Estimated by a model fitted to DFT

Within ML-estimated HSE06, the Na_Si-S_O pair in α-quartz SiO2 (remark: shallow levels aren't counted) is found to have a distance of the +2/+1 level below the conduction band of 5.67 eV.
Within ML-estimated HSE06, a complex of Cd substituting for Hf and substitutional Te on the O sublattice in monoclinic HfO2 (remark: shallow levels aren't counted) is found to have a CBM-referenced depth of ε(+6/+4) of 5.32 eV.